Approximate values from a learned model for real and hypothetical materials (not simulated directly)

With ML-r2SCAN+U, we obtain for triclinic Fe10O11 (100) (P-1) (from the bulk band edges) an ionization energy of 4.4 eV.

Calculations on monoclinic Co2Mn6Ge (C2/m) with ML-r2SCAN yield a plasma frequency of 2.4 eV.

With ML-r2SCAN, we obtain for orthorhombic Sr2Ni2GeMo5N10 (Immm) a bulk modulus of 201 GPa.

Calculations on amorphous La48Si33Y19 oxynitride with 40% N with an ML model of a learned potential yield a density of 5.2 g/cm³.